Machine-learning estimates, not calculations

- 4H-SiC, Ti_Si-Li_i complex: ML-HSE06 binding energy associated with Ti_Si(0) + Li_i(+1) → Ti_Si–Li_i(+1) 0.48 eV
- monoclinic HfO2, B at a Hf site paired with Ta at a Hf site: surrogate HSE06 (remark: shallow levels aren't counted) ε(+2/+1) measured down from the conduction band edge 5.25 eV